Task: estimate the ML-r2SCAN meta-GGA result for a neutral Pt monovacancy (V$_{\mathrm{Pt}}$) in monoclinic RhPtSb$_6$ (space group No. 12) (Pt-rich).
Answer: formation energy 2.5 eV

Q: What does ML-r2SCAN meta-GGA give for a neutral Hf monovacancy (V$_{\mathrm{Hf}}$) in tetragonal La$_2$HfIn$_9$ (space group No. 123) (Hf-rich)?
A: The formation energy is 0.9 eV.

Q: What does ML-r2SCAN meta-GGA give for a neutral Au monovacancy (V$_{\mathrm{Au}}$) in orthorhombic BaTi$_2$Au (space group No. 63) (Au-rich)?
A: The formation energy is 2.9 eV.

Task: estimate the ML-r2SCAN meta-GGA result for a neutral Hf monovacancy (V$_{\mathrm{Hf}}$) in tetragonal HfTa$_2$Si$_2$ (space group No. 127) (Hf-rich).
Answer: formation energy 3.4 eV

Q: What does ML-r2SCAN meta-GGA give for a neutral Ca monovacancy (V$_{\mathrm{Ca}}$) in trigonal LiCaFeF$_6$ (space group No. 163) (Ca-rich)?
A: The formation energy is 13.8 eV.

Task: estimate the ML-r2SCAN meta-GGA result for a neutral Rh monovacancy (V$_{\mathrm{Rh}}$) in trigonal Ac$_3$In$_2$RhO$_9$ (space group No. 164) (Rh-rich).
Answer: formation energy 2.0 eV

Q: What does ML-r2SCAN+rVV10 give for a neutral K vacancy in KFe7AsO15 (space group C2/c) (K-rich)?
A: The formation energy is 4.5 eV.

Q: What does ML-r2SCAN meta-GGA give for a neutral F monovacancy (V$_{\mathrm{F}}$) in cubic yttrium fluoride (space group No. 221) (F-rich)?
A: The formation energy is 6.9 eV.

Q: What does ML-r2SCAN meta-GGA give for a neutral N vacancy in Ca2BN2 (space group I4/mmm) (N-rich)?
A: The formation energy is 3.7 eV.

Q: What does ML-r2SCAN+rVV10 give for a neutral Se monovacancy (V$_{\mathrm{Se}}$) in hexagonal ordered W$_{0.875}$Mo$_{0.125}$Se$_2$ (space group No. 187) (Se-rich)?
A: The formation energy is 3.1 eV.

Q: What does ML-r2SCAN+rVV10 give for a neutral S vacancy in P2S3 (space group C2221) (S-rich)?
A: The formation energy is 1.1 eV.

Q: What does ML-r2SCAN meta-GGA give for a neutral I vacancy in BaRh2I2 (space group I4/mmm) (I-rich)?
A: The formation energy is 2.2 eV.

Q: What does ML-r2SCAN meta-GGA give for a neutral Sn monovacancy (V$_{\mathrm{Sn}}$) in trigonal Sn$_{11}$GeSe$_{24}$ (space group No. 164) (Sn-rich)?
A: The formation energy is 2.9 eV.

Q: What does ML-r2SCAN meta-GGA give for a neutral Sm monovacancy (V$_{\mathrm{Sm}}$) in orthorhombic Sm$_{11}$Ni$_4$In$_9$ (space group No. 65) (Sm-rich)?
A: The formation energy is 1.8 eV.

Task: estimate the ML-r2SCAN meta-GGA result for a neutral Hf monovacancy (V$_{\mathrm{Hf}}$) in monoclinic HfTi$_2$Cr$_3$Cu$_3$S$_{12}$ (space group No. 10) (Hf-rich).
Answer: formation energy 6.4 eV

Task: estimate the ML-r2SCAN meta-GGA result for a neutral Ni monovacancy (V$_{\mathrm{Ni}}$) in tetragonal Fe$_3$Ni (space group No. 123) (Ni-rich).
Answer: formation energy 1.9 eV

Q: What does ML-r2SCAN meta-GGA give for a neutral Si monovacancy (V$_{\mathrm{Si}}$) in cubic zirconium monosilicide (space group No. 198) (Si-rich)?
A: The formation energy is 2.4 eV.

Task: estimate the ML-r2SCAN+U result for a neutral vanadium monovacancy (v$_{\mathrm{V}}$) in cubic K$_2$Rb$_3$Pu$_5$Tl$_4$V$_6$O$_{40}$ (space group No. 225) (V-rich).
Answer: formation energy 11.3 eV

Q: What does ML-r2SCANh give for a neutral O monovacancy (V$_{\mathrm{O}}$) in monoclinic Si$_9$O$_4$N$_6$ (space group No. 4) (O-rich)?
A: The formation energy is 5.7 eV.

Q: What does ML-r2SCAN meta-GGA give for a neutral Ba monovacancy (V$_{\mathrm{Ba}}$) in type-I clathrate Ba$_4$Pt$_3$Si$_{20}$ (Ba-rich)?
A: The formation energy is 3.1 eV.

Q: What does ML-r2SCAN+rVV10 give for a neutral Cd monovacancy (V$_{\mathrm{Cd}}$) in triclinic Mg$_8$Cd$_3$ZnS$_{12}$ (space group No. 1) (Cd-rich)?
A: The formation energy is 4.6 eV.

Q: What does ML-r2SCAN meta-GGA give for a neutral Mn monovacancy (V$_{\mathrm{Mn}}$) in tetragonal MnIrAl$_2$ (space group No. 123) (Mn-rich)?
A: The formation energy is 0.9 eV.

Task: estimate the ML-r2SCAN meta-GGA result for a neutral Rh monovacancy (V$_{\mathrm{Rh}}$) in orthorhombic NiRh$_3$ (space group No. 47) (Rh-rich).
Answer: formation energy 1.7 eV

Q: What does ML-r2SCAN meta-GGA give for a neutral Ba monovacancy (V$_{\mathrm{Ba}}$) in tetragonal Ba$_3$TmAl$_5$ (space group No. 98) (Ba-rich)?
A: The formation energy is 1.9 eV.

Q: What does ML-r2SCAN+rVV10 give for a neutral Te monovacancy (V$_{\mathrm{Te}}$) in monoclinic Al$_3$Te$_5$MoS$_2$ (space group No. 5) (Te-rich)?
A: The formation energy is 1.9 eV.

Q: What does ML-r2SCAN meta-GGA give for a neutral N monovacancy (V$_{\mathrm{N}}$) in monoclinic La$_3$Be$_2$Ga$_{15}$N$_{16}$ (space group No. 12) (N-rich)?
A: The formation energy is 2.1 eV.

Q: What does ML-r2SCAN meta-GGA give for a neutral N vacancy (V<sub>N</sub>) in InNRuSr<sub>2</sub> (space group P4/mmm) (at the N-rich extreme)?
A: The formation energy is 3.1 eV.

Task: estimate the ML-r2SCAN+rVV10 result for a neutral Cu vacancy in Cu3ZnTe4 (space group Cm) (Cu-rich).
Answer: formation energy 0.8 eV

Q: What does ML-r2SCAN meta-GGA give for a neutral O vacancy in Zn3Si6O9N4 (space group P3) (O-rich)?
A: The formation energy is 5.5 eV.

Task: estimate the ML-r2SCAN meta-GGA result for a neutral B monovacancy (v$_{\mathrm{B}}$) in hexagonal V$_3$CoBe$_3$B$_2$ (space group No. 189) (B-rich).
Answer: formation energy 2.7 eV

Task: estimate the ML-r2SCAN+rVV10 result for a neutral Pt vacancy in AuPt3S4 (space group P42/m) (Pt-rich).
Answer: formation energy 1.8 eV

Q: What does ML-r2SCAN meta-GGA give for a neutral Se monovacancy (V$_{\mathrm{Se}}$) in rhombohedral Sb$_6$O$_8$Se (space group No. 148) (Se-rich)?
A: The formation energy is 2.5 eV.